Surrogate-model predictions

Crystal & Symmetry & Case & Theory & Migration barrier [eV] \\
\hline
3C-silicon carbide & F$\bar{4}$3m, No. 216 & migration of the manganese interstitial, 3+ charge state & ML-estimated r2SCAN meta-GGA & 3.22 \\